Approximate values: calculated results with some random noise added.

The short answer is that the approximate DFT-r2SCAN solute segregation energy at the strongest trapping site for Ni solute in Au at 550 K is 0.02 eV.
Within approximate DFT-HSE06, the ε(-2/-3) − Ev for Be_{Ga}-V_{Ga} in β-Ga2O3 (remark: Be_Ga–v_Ga can rearrange into a lower defect) comes to about 2.48 eV.
Modelling Si_Al or Si_Ga at the AlN/GaN(0001) interface (0.71·10¹⁴ at./cm²) with approximate DFT-r2SCAN, one finds that the impurity segregation energy (interface minus bulk AlN) is -0.22 eV.
As for N_{Se}-P_{Se} in 2H-WSe2 (remark: N_Se–P_Se(-2) has its parts in two layers), the ε(-1/-2) − Ev with approximate DFT-HSE06 comes out at about 0.93 eV.
Approximate DFT-HSE06 energy on the Si site in the first atomic layer of Si0.5Ge0.5 relative to the main interface site for N in place of Ge or Si at the interface of Si0.5Ge0.5 on Si(001) (1.69×10¹⁴ per cm²) (remark: another sort of site lies lower; the alloy is an ordered stand-in): 0.02 eV.
The approximate DFT-HSE06 metastable Ec − ε(+4/+3) for C_{O}-F_{O} in monoclinic HfZrO4 (Pc, monoclinic, ordered alloy structure) is 3.49 eV.
For N_{i} diffusion in bulk 2H-WS2 (P63/mmc, hexagonal, q = 0, unpaired electrons: 1), the three-dimensional diffusion barrier (upper limit) at the approximate DFT-r2SCAN level of theory is 3.0 eV.
Within approximate DFT-r2SCAN, the three-dimensional diffusion barrier (upper limit) for V_{Al}-mediated B_{Al} diffusion in wurtzite AlN (P63mc, hexagonal, q = -3) comes to 2.2 eV.
Within the approximate DFT-HSE06 approximation, the complex binding energy (positive means attraction) for Hf_{Al}[0] + Zn_{Al}[-1] → (Hf_{Al}-Zn_{Al})[-1] for Hf_{Al}-Zn_{Al} in alpha-Al2O3 takes the value about 0.06 eV.
The value we adopt for the approximate DFT-HSE06 complex binding energy (positive means attraction) for Fermi level at the conduction band minimum of Li_{Zn}-H_{i} in monoclinic InGaZnO4 (P2/m, monoclinic, ordered alloy structure) is 0.88 eV.
This section concerns O_{N}-O_{N} in h-BN, whose ε(+2/+1) − Ev in approximate DFT-r2SCAN is about 2.27 eV.
Density functional theory with approximate DFT-r2SCAN puts the single-vacancy formation energy for V_{Ni}-mediated Mg_{Ni} diffusion in fcc Ni (Fm-3m, cubic) at about 1.8 eV.
As for S_{N}-Zn_{Ga} in wurtzite GaN (P63mc, hexagonal), the complex binding energy (positive means attraction) for neutral pair from neutral constituents with approximate DFT-HSE06 comes out at about 3.69 eV.
